Predictions of a model fitted to DFT for materials that may not exist (not first-principles results)

When Sc3IrGa5 (P-62m) is calculated with ML-r²SCAN, the estimated band gap is 0.00 eV. When Al2ZnCr2In2S8 (Cmc21) is calculated with ML-r²SCAN, the bulk modulus B0 is 40.9 GPa. We ran ML-r²SCAN on the (01-11) surface of GeSn (P-3m1) and found that its surface energy per unit area is 0.79 J/m2. We ran ML-r2SCAN+rVV10 on Ba(110) on AlF3(10−10) (rhombohedral trifluoride structure) (remark: this method failed a lab check) and found that its work of separation (WoS) is 1.07 J/m2. When the β-AlxIn1−xGaO3 (x = 0.75)/β-Al1.25In0.5Ga0.25O3 interface, (−201) orientation, at the in-plane lattice constant of β-Al0.25Ga1.75O3 is calculated with an ML model of a dielectric-dependent hybrid + spin-orbit coupling (remark: this method failed a lab check), the Ev(β-Al0.75In0.25GaO3) - Ev(β-Al1.25In0.5Ga0.25O3) is -0.07 eV. When HfO2 with a MnZr metal gate is calculated with ML-r²SCAN (remark: a learned potential made the glass; this method failed a lab check), the effective work function is 3.50 eV. We ran ML-r²SCAN on Cs2Rb4Be2O5 (P21212) and found that its hole effective mass is 14.8 m₀. We ran ML-HSE06 + spin-orbit coupling on the In0.375Al0.5Ga0.125Sb/AlxGa1−xN (x = 0.875) interface, (0001) orientation, at the in-plane lattice constant of GaN (remark: this method failed a lab check) and found that its Ec(Al0.875Ga0.125N) - Ec(In0.375Al0.5Ga0.125Sb) is 0.95 eV.